Machine-learning estimates, not calculations

corundum (Al2O3), complex of Na on the Al site and interstitial Na | surrogate HSE06 | complex binding energy for total charge +1: 0.68 eV
hexagonal GaN, nearest-neighbor pair of Se at a N site and As replacing a N atom | ML-predicted HSE06 | binding energy when E_F lies at the valence band's top: -0.12 eV
4H-SiC, chlorine atom occupying a carbon site paired with an In_C substitution | ML-HSE06 | defect-pair binding energy for Cl_C(+2) + In_C(-1) → Cl_C–In_C(+1): 1.1 eV
diamond cubic elemental silicon, Na interstitial neighboring the vanadium interstitial | ML-estimated HSE06 hybrid DFT | E_bind for Na_i• + vanadium_i• -> (Na_i-vanadium_i)•• (positive = bound): -0.06 eV
monoclinic HfO2 [P21/c], Al on Hf's site next to Na on Hf's site | ML-estimated HSE06 | binding energy (positive if they attract) (Al_Hf(0) + Na_Hf(0) → Al_Hf–Na_Hf(0)): 1.46 eV